an ML model of a learned potential gives non-crystalline TiAlYOx (Ti:Al:Y = 44:43:13) a specific mass of 4.0 g/cm^3. ML-r2SCAN+rVV10 with HSE06 band edges predicts that cubic BaZrO3(110)/tetragonal Li2CN2(101) has a ΔE_v (BaZrO3 relative to Li2CN2) of -1.0 eV. ML-r2SCAN+rVV10 with HSE06 band edges gives monolayer ZrS3 on Ag(110) (remark: this method failed a lab check) a Schottky barrier height for electrons of 0.1 eV. ML-r²SCAN gives Y3GaSe5 [P1, no. 1] a bulk modulus of 43 GPa. ML-HSE06 + spin-orbit coupling gives the AlGaSb (Al fraction 0.5625)/In0.6875Al0.125Ga0.1875As interface, coherently strained to (001)-oriented MgSe (remark: this method failed a lab check) a ΔE_v (Al0.5625Ga0.4375Sb relative to In0.6875Al0.125Ga0.1875As) of 0.7 eV. ML-HSE gives EuBr2 [P21/c] an estimated band-gap energy of 3.4 eV. ML-HSEsol gives Y3GaAs4 [P-43m, no. 215] an estimated band-gap energy of 0.2 eV. ML-r2SCAN+rVV10 with HSE06 band edges gives P43212 Y2Ge2O7(001) on P63mc CdSe(11-20), fit 2 a ΔE_v (Y2Ge2O7 relative to CdSe) of -2.4 eV. ML-r²SCAN predicts that a dilute Al solute in Ir [Fm-3m] has a solution enthalpy referenced to the pure solute element of -1.7 eV. ML-HSE predicts that Sc6Si2Ag6MoO19 [P21] has an estimated band-gap energy of 2.7 eV. ML-r2SCAN+rVV10 with HSE06 band edges predicts that a Mg(0001) coating on V2O5(001) has a Schottky barrier height for electrons of 0.4 eV. ML-r²SCAN gives the PtGa2/Si(111) metal-semiconductor junction, with Zr segregated at the interface a γ_int of 0.3 J m⁻². ML-HSE gives iodine incorporated on the sulfur sublattice in CrNaSeS [R3m, no. 160] (remark: further charges may be stable) a (0/-) charge transition level above the VBM of 2.1 eV. ML-r²SCAN predicts that the (111) surface of Ga4OSnGe2 [Cmc21] has a specific surface energy of 0.6 J m⁻². ML-r2SCAN+U gives the (011) surface plane of Ti2FeLaO7 [P2_1/c, no. 14] an ionization energy of 6.2 eV. ML-r²SCAN predicts that IrAl2Cu3O6 [P3, no. 143] has an average linear thermal expansion coefficient at room temperature of 5 ×10⁻⁶ K⁻¹.